# Values estimated by a neural network (not first-principles results)

formula	space group	case	functional	remark	result
La2UN4	Pbam	Na dopant on a La site	an ML model of the study of a defect (r2SCAN+rVV10, against HSE06's band edges)	further charges may be stable	defect formation energy for a midgap Fermi level, minimized over the allowed atomic chemical potentials 2.25 eV
tin dioxide	P42/mnm	Zn dopant on a Sn site, defect formation energy minimized over growth conditions	ML-r2SCAN with HSE06 band edges	further charges may be stable	ΔHf (EF = E_VBM + Eg/2) 3.69 eV
sodium antimony disulfide	P-1	S on the Sb site, defect formation energy minimized over growth conditions	ML-r2SCAN+rVV10 with HSE06 band edges	further charges may be stable	ΔHf (EF = E_VBM + Eg/2) 0.66 eV
TiPtGe	F-43m	interstitial Cu	an ML model of the study of a defect (r2SCAN+rVV10, against HSE06's band edges)	further charges may be stable	defect formation energy for a midgap Fermi level, minimized over the allowed atomic chemical potentials 1.88 eV